Sr3N2 (C2/m); ML-r2SCAN; CBM effective mass 0.262 m0
Cu5AgBe3Al (P4mm, #99); ML-r2SCAN; K0 143 GPa
Ba7CrN6 (Pbcn, #60); ML-r2SCAN; E_form -0.76 eV per atom
Nb3CrP4Se (P3), Nb and Se on each other's sites, charge: 0; ML-r2SCAN; formation energy of a pair of neighbouring anti-site defects 4.60 eV
Si0.875Ge0.03125Sn0.09375/Si0.8125Ge0.1875, coherently strained to (001)-oriented Si0.4375Ge0.5625; ML-HSE06 + spin-orbit coupling (remark: this method failed a lab check); valence-band edge of Si0.875Ge0.03125Sn0.09375 above that of Si0.8125Ge0.1875 0.05 eV
Pa5Nb2As3O25 (P212121, #19); ML-HSE06; estimated band gap 4.46 eV
β-Al0.75In0.25GaO3/β-Al0.5Ga1.5O3, coherently strained to (010)-oriented β-Al1.25In0.5Ga0.25O3; an ML model of a dielectric-dependent hybrid + spin-orbit coupling (remark: this method failed a lab check); conduction-band edge of β-Al0.5Ga1.5O3 above that of β-Al0.75In0.25GaO3 -0.04 eV
(11-1)-oriented Li4Mg3Cd3Ge2Te8S4 surface (P21, #4), from the bulk band edges; ML-HSE06; ionization potential 5.97 eV